Q: What does ML-rev-vdW-DF2 give for a (010) slab of monoclinic NLi4Mo5Se10·2NH3 in Pm, monoclinic?
A: The specific surface energy is 0.35 J/m².